Rough figures, taken from calculations and perturbed at random

beta-SiC, complex of a B_C substitution and nitrogen in place of one carbon atom by approximate HSE06 → charge-neutral pair binding energy 2.11 eV
m-HfO2, single Ta atom replacing Hf as a nearest neighbour of a single N interstitial by approximate HSE06 (remark: Ta_Hf–N_i can rearrange into a lower defect) → ε(+4/+3) referenced to the valence band edge 0.94 eV